Estimates for ideal, clean interfaces

ML-r2SCAN+rVV10 predicts that Nb3Se4(10-10) [P63/m]/SrY2O4(001) [Pnma] (remark: this method failed a lab check: work of separation) has a work of interfacial separation of 1.59 J/m².
ML-r2SCAN+rVV10 predicts that P63/mmc Zn(0001) on Pnma SnS(100) (remark: this method failed a lab check: work of separation) has a work of interfacial separation of 0.58 J/m².
ML-r2SCAN+rVV10 gives Mo3B2(110) [P4/mbm]/Gd2O3(110) [Ia-3] (remark: this method failed a lab check: work of separation) a work of interfacial separation of 2.2 J/m².
ML-r2SCAN+rVV10 gives NiSi(001) [Pnma]/Mo5Si3(100) [I4/mcm] a work of interfacial separation of 4.33 J/m².